Surrogate-model predictions

Task: estimate the ML-r2SCAN+rVV10 result for Al(111) on TiC(110) (rock salt structure) (remark: this method has passed no lab check, and failed one on pairs that react).
Answer: work of separation 3.76 J/m²

Q: What does ML-r2SCAN+rVV10 give for the I-4 ZnIn2Te4 (001)/Fm-3m CsH (100) interface?
A: The work of separation is 0.64 J/m².

Q: What does ML-r2SCAN+rVV10 give for Pd (001) on top of B-terminated CuAl2-type W2B (001) (remark: this method has passed no lab check, and failed one on pairs that react)?
A: The work of separation is 4.44 J/m².

Task: estimate the ML-r2SCAN+rVV10 result for the Pm-3m Ba3SnO (110)/Pnma Pd3B (001) interface.
Answer: work of separation 1.78 J/m²

Q: What does ML-r2SCAN+rVV10 give for the Fm-3m LaBi (100)/Fm-3m LaH2 (111) interface?
A: The work of separation is 1.27 J/m².

Task: estimate the ML-r2SCAN+rVV10 result for NiAl(110) on YB-ended YB2(11−21) (aluminium diboride structure) (remark: this method has passed no lab check, and failed one on pairs that react).
Answer: work of separation 2.84 J/m²

Q: What does ML-r2SCAN+rVV10 give for the P4/mmm FeNi (100)/P-6m2 LiPd (10-11) interface?
A: The work of separation is 2.92 J/m².

Task: estimate the ML-r2SCAN+rVV10 result for the I41/amd GdVO4 (110)/I-42d MgSiAs2 (100) interface.
Answer: work of separation 1.01 J/m²

Task: estimate the ML-r2SCAN+rVV10 result for the P63/mmc Hf (10-11)/R-3m As (0001) interface.
Answer: work of separation 2.38 J/m²

Q: What does ML-r2SCAN+rVV10 give for the P6/mmm YB2 (10-11)/P63mc PbI2 (0001) interface (remark: this method failed a lab check: work of separation)?
A: The work of separation is 0.58 J/m².

Task: estimate the ML-r2SCAN+rVV10 result for Pm-3m ZrRu(100) on P6/mmm LaZn5(0001).
Answer: work of separation 3.76 J/m²

Task: estimate the ML-r2SCAN+rVV10 result for Fd-3m ZrMo2(111) on Fm-3m NdTe(100).
Answer: work of separation 2.44 J/m²

Q: What does ML-r2SCAN+rVV10 give for Pm-3m NdB6(111) on Pm-3m CsCl(110) (remark: this method failed a lab check: work of separation)?
A: The work of separation is 0.38 J/m².

Q: What does ML-r2SCAN+rVV10 give for the Fm-3m Pt (100)/F-43m ScAuSn (100) interface (remark: this method failed a lab check: work of separation)?
A: The work of separation is 3.89 J/m².

Task: estimate the ML-r2SCAN+rVV10 result for Cd (0001) on top of anti-anatase-type Mo2N (001) (remark: this method has passed no lab check, and failed one on pairs that react).
Answer: work of separation 1.85 J/m²

Task: estimate the ML-r2SCAN+rVV10 result for the P3112 V6C5 (0001)/R-3c InF3 (0001) interface (remark: this method failed a lab check: work of separation).
Answer: work of separation 1.51 J/m²